Rough figures, taken from calculations and perturbed at random

Calculations on a vacancy left by a missing Ge atom in the first coordination shell of Si substituting for Ge in germanium with approximate HSE06 yield a transition level above valence band (0/-1) of 0.43 eV.
With approximate HSE06, we obtain for the Ga_Zr-Sr_Zr complex in monoclinic ZrO2 in P21/c (remark: the host may rearrange around Ga_Zr–Sr_Zr(0); the host may rearrange around Ga_Zr–Sr_Zr(-1)) a position of the 0/-1 level above the VBM of 0.38 eV.
With approximate HSE06, we obtain for aluminum in place of one silicon atom next to substitutional nitrogen on the oxygen sublattice in alpha-quartz SiO2 in P3221 a +1/0 level relative to the VBM of 1.24 eV.
Calculations on the 1NN complex of the O interstitial with the P-on-Si substitution in 4H-SiC in P63mc with approximate HSE06 yield a (+1/-1) level measured from the valence band maximum of 1.88 eV.
Calculations on a nearest-neighbor pair of Ti replacing a Ga atom and a S_O substitution in beta-Ga2O3 in C2/m with approximate HSE06 (remark: S_O–Ti_Ga(+5) may not be converged) yield a transition level above valence band (+5/+3) of 1.37 eV.
Calculations on substitutional Cl on the O sublattice beside Cl in place of one O atom in cuprite Cu2O with approximate HSE06 yield a ε(+2/+1) − E_V of 0.34 eV.
With approximate HSE06, we obtain for a complex of substitutional Ca on the Al site and La at a site normally held by Al at nearest-neighbour separation in alpha-Al2O3 in R-3c a 0/-1 charge-state transition energy above the VBM of 1.52 eV.
With approximate HSE06, we obtain for the first-neighbour pair formed by a single Ca atom replacing Al and Zr substituting for Al in w-AlN a 0/-1 ionization level above the VBM of 5.05 eV.